Within ML-HSE, Ti$_{8}$Zr$_{15}$WO$_{48}$ (space group P1) is found to have an estimated electronic band gap of 1.59 eV.
Sn$_{4}$Se$_{4}$S (space group P3m1) was studied in ML-r²SCAN, where its estimated electronic band gap equals 0.00 eV.
CoNi8 (space group I4/mmm) was studied in ML-r²SCAN, where its estimated electronic band gap equals 0.00 eV.
Within ML-r2SCAN+U, NdCoTeO6 (space group P312) is found to have an ε$_{s}$ of 12.4.
a (100)-oriented SnMoF$_{6}$ surface (space group C2/m) (from the bulk band edges) was studied in ML-r2SCAN+U, where its IP equals 6.76 eV.
Rb$_{3}$LiCo$_{2}$Br$_{8}$ (space group P-3m1) was studied in ML-r2SCAN+U+rVV10, where its E$_{form}$ equals -1.36 eV/atom.
Within ML-HSE06+SOC, In0.4375Al0.5625As0.4375P0.5625/AlAs0.5625Sb0.4375 on InP(001) (remark: this method failed a lab check) is found to have a valence-band offset (In$_{0.4375}$Al$_{0.5625}$As$_{0.4375}$P$_{0.5625}$ minus AlAs$_{0.5625}$Sb$_{0.4375}$) of -0.37 eV.
Within ML-r²SCAN, the (101̄3) RbK₂Pt₈ surface (space group P6₃/mmc, hexagonal) is found to have a work function φ of 3.53 eV.
Within ML-r²SCAN, an amorphous SiO$_{2}$/HfO$_{2}$ stack with an oxide layer whose cations are 50% sodium and 50% strontium (remark: a learned potential made the glass; this method failed a lab check; the HfO2 is largely crystalline) is found to have a V$_{t}$ shift of -1.425 V.
Within ML-r²SCAN, InMg$_{6}$Fe$_{12}$ (space group P-1) is found to have an E$_{form}$ of 0.14 eV/atom.
Within ML-HSEsol, PrLuO$_{3}$ (space group Pnma) (remark: 4f levels left out) is found to have an estimated electronic band gap of 6.36 eV.
Within ML-r²SCAN, the (103) surface of Ni7SbAs2 (space group I4/mmm) is found to have a work function φ of 4.62 eV.
FeCo$_{2}$Si/c-BN(001) was studied in ML-r2SCAN with HSE06 band edges (remark: this method failed a lab check), where its Schottky barrier height for electrons equals 3.23 eV.
melt-quenched amorphous Ge-Te-Se-S (34 at.% Te, 12 at.% Se and 7 at.% S, balance Ge) was studied in ML-r²SCAN (remark: a learned potential made the glass), where its ε$_{s}$ equals 26.8.
Within ML-r2SCAN and r2SCAN+rVV10, W$_{2}$SeS$_{3}$ (space group P-6m2) is found to have an ε$_{s}$ of 10.8.
BaSr$_{4}$NiBi$_{6}$WO$_{18}$ (space group F-43m) was studied in ML-r²SCAN, where its hole effective mass m$_{p}$* equals 2.56 m_e.
melt-quenched amorphous Si-Se-Ge (33 at.% Se and 29 at.% Ge, balance Si) was studied in ML-r2SCAN+rVV10 (remark: a learned potential made the glass), where its Young's modulus equals 56 GPa.
Within ML-r2SCAN+rVV10, amorphous Zr73Mo27 oxide (remark: a learned potential made the glass) is found to have a Young's modulus of 107 GPa.
Within ML-r2SCAN+rVV10, a (001)-oriented K$_{2}$Hf$_{3}$Pd$_{9}$Ni$_{3}$P$_{4}$ surface (space group P2$_{1}$/m) is found to have a work function φ of 2.02 eV.
KNaTiF$_{6}$ (space group P2$_{1}$/c) was studied in ML-HSE, where its high-frequency dielectric constant equals 2.03.
Within ML-r²SCAN, KHTeOF$_{4}$ (space group P3) is found to have a hole effective mass m$_{p}$* of 11.5 m_e.
SrTiO$_{3}$(110) with a Nb$_{5}$Te$_{4}$(110) overlayer was studied in ML-r2SCAN+rVV10 (remark: this method failed a lab check), where its work of separation per unit area equals 0.71 J/m².
Within ML-r²SCAN, RbHgH$_{3}$ (space group P6$_{3}$/mmc) is found to have an electron band mass of 0.41 m_e.
Within ML-r2SCAN+rVV10, LaSF(001) with a BAs(110) overlayer (remark: this method failed a lab check) is found to have a work of separation per unit area of 0.53 J/m².
amorphous Sb74Al26 oxide was studied in an ML model of a learned potential, where its density equals 4.18 g/cm³.
Within ML-r²SCAN, Sc3OsZn2 (space group P-3m1) is found to have a room-temperature resistivity of 28.6 μΩ-cm.
a-Co-Hf-B (11 at.% Hf and 9 at.% B, balance Co) was studied in ML-r²SCAN (remark: a learned potential made the glass; the modulus is about 15% above a fully relaxed glass's), where its Young's modulus equals 155 GPa.
Within ML-DD-r2SCANH with spin-orbit coupling, Cu2SnS2 (space group Pm) is found to have an estimated electronic band gap of 1.10 eV.
Within ML-r²SCAN, a (100)-oriented Ba$_{3}$MgO$_{4}$ surface (space group Cmc2$_{1}$) is found to have a γ$_{surf}$ of 0.57 J/m².
Cr$_{4}$MnFe$_{3}$ (space group P4/mmm) was studied in ML-r²SCAN, where its estimated electronic band gap equals 0.00 eV.
a (210)-oriented Rh$_{3}$Ge$_{2}$ surface (space group Pnma) was studied in ML-r²SCAN, where its work function φ equals 4.79 eV.
Within ML-r2SCAN+U, NaGaW$_{2}$O$_{8}$ (space group P2$_{1}$) is found to have a bulk elastic modulus of 96 GPa.